These calculated values have been blurred a little, so none is exact.

The conduction band offset E_c(In0.25Ga0.75Sb) − E_c(Al0.6875Ga0.3125Sb) obtained with approximate HSE06 with spin–orbit coupling for the AlGaSb (68.75% Al)/InGaSb (25% In) heterojunction, coherently strained to (001)-oriented GaSb is about -0.5 eV.
Approximate HSE06 with spin–orbit coupling | the Al0.9375Ga0.0625As0.5P0.5/Al0.125Ga0.875As0.625P0.375 heterojunction, coherently strained to (001)-oriented GaAs | conduction band offset E_c(Al0.125Ga0.875As0.625P0.375) − E_c(Al0.9375Ga0.0625As0.5P0.5) | about 0.3 eV
Note that the approximate HSE06 with spin–orbit coupling conduction band offset E_c(Al0.25Ga0.75As0.25Sb0.75) − E_c(InAs0.75P0.125Sb0.125) for the InAs0.75P0.125Sb0.125/Al0.25Ga0.75As0.25Sb0.75 heterojunction, coherently strained to (110)-oriented GaAs0.25Sb0.75 is 0.81 eV.
What does approximate HSE06 with spin–orbit coupling give for the conduction band offset E_c(Zn0.5Mg0.5Se0.125Te0.875) − E_c(Zn0.125Mg0.875S0.25Te0.75) of the Zn0.125Mg0.875S0.25Te0.75/Zn0.5Mg0.5Se0.125Te0.875 heterojunction, coherently strained to (110)-oriented CdSe? 0.3 eV.
In this work, the conduction band offset E_c(In0.75Ga0.25As) − E_c(InP) for the indium phosphide/InGaAs (75% In) heterojunction, coherently strained to (001)-oriented InP0.875Sb0.125 at the approximate HSE06 with spin–orbit coupling level is about -0.56 eV.
The conduction band offset E_c(β-Al0.75Ga1.25O3) − E_c(β-AlIn0.25Ga0.75O3) for the β-AlIn0.25Ga0.75O3/β-(Al0.375Ga0.625)2O3 heterojunction, coherently strained to (−201)-oriented β-AlIn0.25Ga0.75O3, according to approximate dielectric-dependent hybrid with spin–orbit coupling, is about 0.01 eV.
If you need the conduction band offset E_c(In0.625Al0.375As0.4375P0.5625) − E_c(In0.6875Al0.3125As) for the InAlAs (68.75% In)/In0.625Al0.375As0.4375P0.5625 heterojunction, coherently strained to (001)-oriented InP, approximate HSE06 with spin–orbit coupling gives 0.4 eV.
Our approximate dielectric-dependent hybrid with spin–orbit coupling estimate of the conduction band offset E_c(Ba0.5Sr0.5Hf0.25Ti0.75O3) − E_c(LaAl0.75Sc0.25O3) for LaAl0.75Sc0.25O3/Ba0.5Sr0.5Hf0.25Ti0.75O3 on K0.5Na0.5NbO3(001) (remark: this method failed a lab check: barrier for electrons) is -2.11 eV.
Property: conduction band offset E_c(PbTiO3) − E_c(AgTaO3); system: the silver tantalate/lead titanate heterojunction, coherently strained to (001)-oriented SrTiO3 (remark: this method failed a lab check: barrier for electrons); approximate dielectric-dependent hybrid with spin–orbit coupling value: about -0.23 eV.
We report the approximate HSE06 with spin–orbit coupling conduction band offset E_c(Mg0.125Cd0.125Zn0.75O) − E_c(Mg0.1875Zn0.8125O) for Mg0.1875Zn0.8125O/Mg0.125Cd0.125Zn0.75O on ZnO(10−10) as about -0.55 eV.
For Al0.8125Ga0.1875As0.25Sb0.75/GaSb on GaSb(110), the conduction band offset E_c(GaSb) − E_c(Al0.8125Ga0.1875As0.25Sb0.75) expected from approximate HSE06 with spin–orbit coupling is -0.23 eV.
The approximate HSE06 with spin–orbit coupling conduction band offset E_c(In0.375Ga0.625As) − E_c(GaAs) for GaAs/In0.375Ga0.625As on GaAs(001) is -0.34 eV.
